Estimated by a model fitted to DFT

ML-r²SCAN+rVV10 predicts that P63/mmc NiAs(10-11) on P63/mmc Ti2InN(10-10) has an ideal work of separation of 2.05 J/m^2.
ML-r²SCAN+rVV10 predicts that a P2$_1$2$_1$2 Pd$_7$Se$_4$(110)/Cmcm KCuO$_2$(010) junction (remark: this method failed a lab check: work of separation) has an ideal work of separation of 0.62 J/m^2.
ML-r²SCAN+rVV10 gives a Fddd RuAl$_2$(111)/R$\bar{3}$c CaCO$_3$(0001) junction an ideal work of separation of 0.83 J/m^2.
ML-r²SCAN+rVV10 predicts that R-3 ZnPdF6(0001) on P63/mmc GaSe(0001) has an ideal work of separation of 0.42 J/m^2.
ML-r²SCAN+rVV10 predicts that a CuAu(101) coating on corundum-structured Al$_2$O$_3$(11$\bar{2}$0) (remark: this method failed a lab check: a work of adhesion's change between two substrates) has an ideal work of separation of 1.23 J/m^2.
ML-r²SCAN+rVV10 predicts that a P$\bar{6}$m2 LiPd(10$\bar{1}$1)/Fm$\bar{3}$m Rh(100) junction has an ideal work of separation of 3.57 J/m^2.
ML-r²SCAN+rVV10 gives a Pm$\bar{3}$m NbO(110)/Cmc2$_1$ Rb$_2$S$_3$(100) junction (remark: this method failed a lab check: work of separation) an ideal work of separation of 2 J/m^2.
ML-r²SCAN+rVV10 gives a P4$_2$/mnm V$_8$N(100)/Fm$\bar{3}$m LuS(100) junction an ideal work of separation of 2.59 J/m^2.
ML-r²SCAN+rVV10 predicts that a Pm$\bar{3}$m Ti$_3$AlC(100)/F$\bar{4}$3m GaSb(110) junction (remark: this method failed a lab check: work of separation) has an ideal work of separation of 1.82 J/m^2.
ML-r²SCAN+rVV10 predicts that a P6/mmm HfB$_2$(0001)/P6$_3$mc GaN(0001)A junction (remark: this method failed a lab check: work of separation) has an ideal work of separation of 4.98 J/m^2.
ML-r²SCAN+rVV10 predicts that P63/mcm Y5Ge3(10-10) on P213 CoSi(110) has an ideal work of separation of 3.16 J/m^2.
ML-r²SCAN+rVV10 predicts that an Al(111) coating on Sr-terminated SrVO$_3$(001) (remark: this method has passed no lab check, and failed one on pairs that react) has an ideal work of separation of 0.86 J/m^2.